Learned estimates of DFT results for real and hypothetical materials (not first-principles results).

compound	space group	system	theory	remark	result
GaAs1−xPx (x = 0.125)/Zn0.4375Cd0.5625S0.6875Te0.3125 heterojunction, pseudomorphic on Ge(001)	-	-	ML-HSE06 + SOC	this method failed a lab check	conduction band offset Ec(Zn0.4375Cd0.5625S0.6875Te0.3125) − Ec(GaAs0.875P0.125) -0.27 eV
Ag47RhS24	Amm2	temperature: 300	ML-r2SCAN+rVV10	-	average LTC at room temperature excluding isotope scattering, from r2SCAN Boltzmann transport calculations 0.306 W/m-K
NiB(110)/cubic PbTiO3(100) contact	-	-	ML-r2SCAN+rVV10 with HSE06 band edges	this method failed a lab check	n-type SBH 0.45 eV
Cu(111) coating on MoO3(100) (molybdite type)	-	-	ML-r2SCAN+rVV10 with HSE06 band edges	-	n-type SBH 0.36 eV
InW2O6	Fm-3m	-	ML-r2SCAN	-	bulk modulus B0 244 GPa
Hf5Sc10Tl9	P4/mmm	-	ML-r2SCAN	-	estimated band gap 0.00 eV
Au(001) coating on NaCl(110) (rock salt type)	-	-	ML-r2SCAN+rVV10	this method failed a lab check	work of interfacial separation per unit area 0.51 J/m^2
a-Al0.52Si0.42Ca0.06O0.547N0.755	-	-	ML-r2SCAN	a learned potential made the glass	εs 9.2